Sb (0001)–Hf-ended HfB2 (0001) interface | ML-r²SCAN+rVV10 (remark: this method failed a lab check) | W_sep: 1.97 J/m^2
Ag (001)–WC-ended W2C (110) interface | ML-r²SCAN+rVV10 (remark: this method failed a lab check) | W_sep: 2.44 J/m^2
V (110)–NaF (110) interface | ML-r²SCAN+rVV10 (remark: this method failed a lab check) | W_sep: 1.00 J/m^2
Na (110)–YPO4 (100) interface | ML-r²SCAN+rVV10 (remark: this method failed a lab check) | W_sep: 0.54 J/m^2
CoAl (110)–MoSi2 (001) interface | ML-r²SCAN+rVV10 (remark: this method failed a lab check) | W_sep: 3.73 J/m^2
Ru (0001)–SnO2 (101) interface | ML-r²SCAN+rVV10 (remark: this method failed a lab check) | W_sep: 2.48 J/m^2
In(101) on CaSnO3(001) (orthorhombic perovskite structure) | ML-r²SCAN+rVV10 (remark: this method failed a lab check) | W_sep: 1.00 J/m^2
CuPd(110) on TaN-ended Ta2N(10−11) (ε-Fe2N structure) | ML-r²SCAN+rVV10 (remark: this method failed a lab check) | W_sep: 3.03 J/m^2
Ru (0001)–TiSi-ended Ti5Si3 (0001) interface | ML-r²SCAN+rVV10 (remark: this method failed a lab check) | W_sep: 4.69 J/m^2
In(101) on N-ended Ta2N(0001) (ε-Fe2N structure) | ML-r²SCAN+rVV10 (remark: this method failed a lab check) | W_sep: 1.06 J/m^2
Ru (0001)–Mo2C (110) interface | ML-r²SCAN+rVV10 (remark: this method failed a lab check) | W_sep: 4.70 J/m^2
Tl (0001)–B-ended YB2 (0001) interface | ML-r²SCAN+rVV10 (remark: this method failed a lab check) | W_sep: 2.09 J/m^2
Pt(111) on Ta2Si(101) (CuAl2 structure) | ML-r²SCAN+rVV10 (remark: this method failed a lab check) | W_sep: 5.26 J/m^2
AgMg (110)–Sc2Si2O7 (111) interface | ML-r²SCAN+rVV10 (remark: this method failed a lab check) | W_sep: 0.89 J/m^2
Al (111)–N-ended Ta2N (−12−11) interface | ML-r²SCAN+rVV10 (remark: this method failed a lab check) | W_sep: 2.74 J/m^2
Ti(0001) on RuO2(110) (rutile structure) | ML-r²SCAN+rVV10 (remark: this method failed a lab check) | W_sep: 6.02 J/m^2
Sn(100) on LiNbO3(11−20) (lithium niobate structure) | ML-r²SCAN+rVV10 (remark: this method failed a lab check) | W_sep: 0.43 J/m^2
Zr (0001)–B-ended AlB2 (10−14) interface | ML-r²SCAN+rVV10 (remark: this method failed a lab check) | W_sep: 4.14 J/m^2
Ni (001)–MoO2 (010) interface | ML-r²SCAN+rVV10 (remark: this method failed a lab check) | W_sep: 2.27 J/m^2
TiAl (101)–MgCO3 (10−14) interface | ML-r²SCAN+rVV10 (remark: this method failed a lab check) | W_sep: 0.64 J/m^2
Nb (110)–SrSnO3 (001) interface | ML-r²SCAN+rVV10 (remark: this method failed a lab check) | W_sep: 3.58 J/m^2
Cu3Au (111)–Y2SiO5 (001) interface | ML-r²SCAN+rVV10 (remark: this method failed a lab check) | W_sep: 0.91 J/m^2
CuPd(110) on Mo2C(110) (ζ-Fe2N structure) | ML-r²SCAN+rVV10 (remark: this method failed a lab check) | W_sep: 3.75 J/m^2
Rh (111)–LaB6 (111) interface | ML-r²SCAN+rVV10 (remark: this method failed a lab check) | W_sep: 3.30 J/m^2